Surrogate-model predictions

formula  functional  remark  work of separation [J/m²]
TiSi2 (001) [Fddd]/cubic HfRu (110) junction  ML-r2SCAN+rVV10  -  3.89
fcc Cu (110)/hexagonal Ta3AlC2 (0001) junction  ML-r2SCAN+rVV10  -  4
P63/mmc AuSn(0001) on P-3m1 Rb2PtC2(10-10)  ML-r2SCAN+rVV10  this method failed a lab check: work of separation  0.67
cubic NaCl (100)/cubic CuCl (100) junction  ML-r2SCAN+rVV10  -  0.42
orthorhombic Pt2Ge3 (100)/trigonal MgO2H2 (0001) junction  ML-r2SCAN+rVV10  this method failed a lab check: work of separation  0.42
monoclinic InTaO4 (010)/α-ZnAl2S4 (100) junction  ML-r2SCAN+rVV10  -  0.95
hexagonal LaCu2 (0001)/body-centered tetragonal In (101) junction  ML-r2SCAN+rVV10  -  2
orthorhombic La3TaO7 (110)/rhombohedral RbErO2 (10-14) junction  ML-r2SCAN+rVV10  -  1.31
Pm-3m VRh3(110) on P6/mmm YB2(10-11)  ML-r2SCAN+rVV10  -  4.11
cubic CoSi (100)/fcc Rh (100) junction  ML-r2SCAN+rVV10  -  4.5
α-Ti3SiC2 (0001)/tetragonal AgGaSe2 (103) junction  ML-r2SCAN+rVV10  this method failed a lab check: work of separation  3.31
monoclinic Ni3Sn4 (100)/hexagonal Ti2AlC (0001) junction  ML-r2SCAN+rVV10  -  3.83
P6/mmm ThNi2(10-11) on P42/mnm RuO2(100)  ML-r2SCAN+rVV10  -  3.75
trigonal Sc2C (01-11)/orthorhombic LiC (101) junction  ML-r2SCAN+rVV10  this method failed a lab check: work of separation  1.46
Cd (0001) deposited on IrO2 (101) (rutile type)  ML-r2SCAN+rVV10  this method has passed no lab check, and failed one on pairs that react  1.7
pyrite-type PdSb2 (110)/pyrite-type RuTe2 (110) junction  ML-r2SCAN+rVV10  this method failed a lab check: work of separation  2.13
I-4 Zr3Te(110) on F-43m NiMnSb(110)  ML-r2SCAN+rVV10  -  3.31
cubic LaNi2 (111)/cubic Si (111) junction  ML-r2SCAN+rVV10  this method failed a lab check: work of separation  2.85
fcc Cu (110)/stannite Ag2ZnSnS4 (001) junction  ML-r2SCAN+rVV10  this method failed a lab check: work of separation  1.41
Pnnm OsP2(001) on P-3c1 Mg4Nb2O9(0001)  ML-r2SCAN+rVV10  -  0.91
Fd-3m Pd13Te3(111) on P-3m1 SrMg2As2(0001)  ML-r2SCAN+rVV10  this method failed a lab check: work of separation  2.27
bcc Nb (110)/orthorhombic Ag2BaSnS4 (001) junction  ML-r2SCAN+rVV10  this method failed a lab check: work of separation  2.73
tetragonal Ta2Ni (101)/β-TeO3 (01-12) junction  ML-r2SCAN+rVV10  this method failed a lab check: work of separation  8.32
P63/mmc Ti2AlN(0001) on Fd-3m LaNi2(110)  ML-r2SCAN+rVV10  -  3.9
F-43m AlSb(110) on I-42m Cu2ZnSiTe4(110)  ML-r2SCAN+rVV10  -  0.73
Fm-3m Li3Sb(100) on I41/a CaWO4(001)  ML-r2SCAN+rVV10  -  0.86
WC-type ZrTe (10-10)/mullite-type Bi2Al4O9 (001) junction  ML-r2SCAN+rVV10  this method failed a lab check: work of separation  0.27
rutile RuO2 (100)/A15 Cr3Si (110) junction  ML-r2SCAN+rVV10  -  6.12
cubic CoSi2 (110)/cubic HfB12 (111) junction  ML-r2SCAN+rVV10  -  4.07
fcc Ac (110)/kagome CoSn (10-10) junction  ML-r2SCAN+rVV10  -  2.63
bcc Li (110)/cubic YPt3 (110) junction  ML-r2SCAN+rVV10  -  3.41
cubic BaS (100)/cubic PbTe (100) junction  ML-r2SCAN+rVV10  -  0.71